formula  space group  functional  bulk modulus B [GPa]
WRhPt$_3$  C2/c  ML-r2SCAN meta-GGA  293
Rb$_2$TlFeF$_8$  Pbcm  ML-r2SCAN meta-GGA  39.4